Formula, Space group, Theory, C11 [GPa]
Ge4W3Ga, R-3, ML-DFT-r2SCAN, 330